These calculated values have been blurred a little, so none is exact.

For substitutional Fe on the Al or In site at the In0.5Al0.5As/InP(001) heterointerface (1.43×10¹⁴ atoms/cm²), the approximate HSE06 energy of segregation to the interface from within In0.5Al0.5As is -0.1 eV.
For B(i) migration in α-quartz SiO2 (+3 charge state), the upper limit of the migration energy for three-dimensional diffusion at the approximate r2SCAN level of theory is about 1.90 eV.
Approximate r²SCAN with HSE06 band edges | LaC2 on ZnO(0001) (remark: this method failed its lab check) | n-SBH | about -0.23 eV
What does approximate HSE06 give for the metastable trap depth Ec − Et (-/2-) of the (Mg(B)–Mg(B)) defect complex in hexagonal BN (remark: Mg_B–Mg_B can rearrange into a lower defect)? about 2.70 eV.
The entry for C2/m Ca3V2O8(100) on I4/mmm SrO2(001) records the approximate r²SCAN+rVV10 interfacial work of separation as about 0.9 J/m2.
Result for InGaAs2(110) with a CoGa overlayer (remark: this method failed a lab check: a barrier's change between two contacts on one III–V crystal; this method failed a lab check: a barrier's change between two nitrides or other such compounds on Si or Ge), approximate r²SCAN with HSE06 band edges level, n-SBH: about 0.1 eV.
